Machine-learning estimates for materials that may not exist:

Task: estimate the ML-HSE06 + spin-orbit coupling result for the interface of Ge with AlP₀.₀₆₂₅As₀.₉₃₇₅ on a (001) GaP₀.₃₇₅Sb₀.₆₂₅ substrate (remark: this method failed a lab check).
Answer: Ec(second layer) - Ec(first layer) 0.25 eV